Rough figures, taken from calculations and perturbed at random

According to approximate HSE06, the Ca_Hf substitutional defect immediately neighbouring one In atom in place of a host Hf atom in monoclinic HfO2 (P21/c) (remark: the host may rearrange around Ca_Hf–In_Hf(-1)) has a ε(-1/-3) above the valence band maximum of 1.39 eV.